Estimated by a model fitted to DFT

| formula | method | work of separation [J/m²] |
|---|---|---|
| IrGe(001)/LaH₂(110) | ML-r2SCAN+rVV10 | 1.9 |